Learned estimates of DFT results for real and hypothetical materials (not first-principles results).

BaCaSi in Pnma, (001) facet by ML-RPBE → Ead of H using RPBE -0.19 eV
Ga0.75Al0.25N/In0.125Al0.4375Ga0.4375N heterojunction, pseudomorphic on AlN(10−10) by ML-HSE06 + SOC (remark: this method failed a lab check) → CBO (In0.125Al0.4375Ga0.4375N − Al0.25Ga0.75N) -0.22 eV
Sr8BiPdSe7 in R-3m by ML-HSE06 → estimated Eg 0.42 eV
K3Rb6Zn2In3Fe4F30 in P1, (2-11) facet by ML-r²SCAN → valence band maximum below the vacuum level 3.39 eV